Machine-learning estimates, not calculations

* monoclinic hafnia [P21/c, No. 14], S_O-Mn_Hf pair: estimated HSE06 hybrid DFT complex binding energy (neutral pair from neutral constituents, energy released on pairing) 1.66 eV
* 3C-SiC [F-43m], interstitial Cu next to interstitial Si: surrogate HSE06 hybrid DFT complex binding energy (Fermi level at the valence band maximum, energy released on pairing) -0.62 eV